Rough figures, taken from calculations and perturbed at random

Task: estimate the approximate HSE06 result for a complex of N at an interstitial site and one Sn atom in place of a host Hf atom at nearest-neighbour separation in monoclinic HfO2 [P21/c] (remark: N_i can rearrange into a lower defect).
Answer: binding energy (attraction positive) for Sn_Hf(0) + N_i(0) → Sn_Hf–N_i(0) 0.27 eV

Task: estimate the approximate HSE06 result for a nearest-neighbor pair of a Ga_Si substitution and substitutional Ga on the Si sublattice in 4H-SiC.
Answer: complex binding energy, Ga_Si(-1) + Ga_Si(0) → Ga_Si–Ga_Si(-1) 0.18 eV

Task: estimate the approximate HSE06 result for a nearest-neighbor pair of Te on the As site and substitutional Sn on the In sublattice in CuAu-I ordered InGaAs2 [P-4m2] (an ordered alloy).
Answer: binding energy associated with Sn_In(+1) + Te_As(+1) → Sn_In–Te_As(+2) -0.67 eV

Q: What does approximate HSE06 give for the Be_In-V_In complex in zinc-blende InP (remark: Be_In–v_In(0) can rearrange into a lower defect; the host may rearrange around Be_In–v_In(0); Be_In–v_In can rearrange into a lower defect; v_In(0) can rearrange into a lower defect; the host may rearrange around v_In(0); v_In can rearrange into a lower defect)?
A: The defect-pair binding energy for Be_In(-1) + v_In(0) + h⁺ → Be_In–v_In(0) is 1.61 eV.

Task: estimate the approximate HSE06 result for the Al_Y-Al_Y complex in bixbyite Y2O3 (remark: the host may rearrange around Al_Y–Al_Y(+2)).
Answer: pair binding energy (Al_Y(+1) + Al_Y(+1) → Al_Y–Al_Y(+2)) 1.19 eV

Q: What does approximate HSE06 give for the C_B-H_i complex in h-BN [P63/mmc]?
A: The neutral-state association energy is 4.17 eV.

Task: estimate the approximate HSE06 result for substitutional Al on the Zr site immediately neighbouring one Ta atom in place of a host Hf atom in HfZrO4 [Pc] (an ordered alloy).
Answer: Fermi-level-dependent binding energy at mid-gap 0.22 eV

Task: estimate the approximate HSE06 result for an empty In lattice site paired with Si at a site normally held by Ga at nearest-neighbour distance in InGaZnO4 [P2/m] (an ordered alloy) (remark: Si_Ga–v_In can rearrange into a lower defect).
Answer: binding energy for E_F pinned at the conduction band's bottom 1.24 eV

Q: What does approximate HSE06 give for the 1NN complex of a single B atom replacing Si with a single Ti atom replacing Hf in hafnon, HfSiO4?
A: The binding energy, neutral complex from neutral partners is -0.1 eV.

Q: What does approximate HSE06 give for a single Si atom replacing N immediately neighbouring Mg at a site normally held by Si in beta-Si3N4?
A: The stabilization energy of the pair in Mg_Si(-2) + Si_N(+1) → Mg_Si–Si_N(-1) is 0.53 eV.

Task: estimate the approximate HSE06 result for Zr on the La sublattice and N at a site normally held by O side by side in hexagonal La2O3.
Answer: binding energy (positive if they attract) (N_O(-1) + Zr_La(+1) → N_O–Zr_La(0)) 0.74 eV

Task: estimate the approximate HSE06 result for a single Mg atom replacing Ga directly beside Al on the Ga sublattice in β-Ga2O3.
Answer: pair binding energy (Al_Ga(0) + Mg_Ga(+1) → Al_Ga–Mg_Ga(+1)) 0.11 eV

Q: What does approximate HSE06 give for the Be_Ga-Li_Ga complex in wurtzite GaN (remark: the host may rearrange around Be_Ga–Li_Ga(0))?
A: The fixed-charge binding energy for Be_Ga(0) + Li_Ga(0) → Be_Ga–Li_Ga(0) is 1.23 eV.

Task: estimate the approximate HSE06 result for the C monovacancy paired with the Be_C substitutional defect at nearest-neighbour distance in cubic diamond (C).
Answer: binding energy (positive if they attract) (Be_C(0) + v_C(+1) → Be_C–v_C(+1)) 4.58 eV

Task: estimate the approximate HSE06 result for a Ga_Mg substitution next to Sc on the Mg site in rock-salt MgO.
Answer: charge-neutral pair binding energy 0.96 eV

Task: estimate the approximate HSE06 result for a complex of In at a Ga site and a Si atom occupying an As site in zinc-blende GaAs (remark: In_Ga–Si_As(0) may not be converged).
Answer: binding energy for E_F pinned at the valence band's top -0.26 eV